# Properties predicted by machine learning for materials that may not exist (not calculations)

tetragonal RuAg(100) slab (P4/mmm) / ML-r2SCAN / work function φ: 4.2 eV
glassy arsenic-antimony-sulfur (38 at.% As, 26 at.% Sb and 36 at.% S) / ML-r2SCAN+rVV10 (remark: a learned potential made the glass) / E-modulus: 22 GPa
glassy tantalum-selenium (11 at.% Ta and 89 at.% Se) / ML-r2SCAN+rVV10 (remark: a learned potential made the glass) / E-modulus: 15 GPa
interface between largely disordered AlMg and amorphous zirconia / ML-r2SCAN (remark: a learned potential made the glass) / W<sub>sep</sub> (unrelaxed): 2.4 J/m2
Na3UGe2Se6 (C2/m) / ML-r2SCAN+rVV10 / formation energy per atom: -1.0 eV/atom
amorphous Zn53In36W11 oxide / ML-r2SCAN+rVV10 (remark: a learned potential made the glass) / E-modulus: 92 GPa
tetragonal Co<sub>2</sub>Ni<sub>5</sub>Si (P4/mmm) / ML-r2SCAN / ω<sub>p</sub>: 4.7 eV
tetragonal LiAgTe<sub>4</sub>Se<sub>6</sub> (I4/mmm) / ML-r2SCAN / modulus of rigidity: 17 GPa
low-pressure magnesium boron nitride (10-10)/α-GaF<sub>3</sub>(0001) heterostructure / ML-r2SCAN+rVV10 with HSE06 band edges / ΔE<sub>v</sub> (Mg<sub>3</sub>BN<sub>3</sub> relative to GaF<sub>3</sub>): 5.6 eV
junction between LaIn<sub>x</sub>Y<sub>1−x</sub>O<sub>3</sub> (x = 0.5) and lanthanum indate on KNbO<sub>3</sub>(001) / an ML model of a dielectric-dependent hybrid + spin-orbit coupling (remark: this method failed a lab check) / ΔE<sub>v</sub> (LaIn<sub>0.5</sub>Y<sub>0.5</sub>O<sub>3</sub> relative to LaInO<sub>3</sub>): -0.2 eV
Zn4BeS5 (I-4), Zn migration by the vacancy mechanism, charge: 2, path: the easiest / ML-HSE06 on a learned potential's paths / migration barrier: 1.1 eV
tetragonal CaZnSn<sub>2</sub>As<sub>4</sub>(101) slab (I-4) / ML-r2SCAN+rVV10 / surface energy γ: 0.6 J/m2